Machine-learning estimates for real and hypothetical materials.

We ran ML-BEEF-vdW, on RPBE's structures on ZrPd5Si(001) surface (space group P4/mmm) and found that its CO adsorption energy (BEEF-vdW) is -0.94 eV.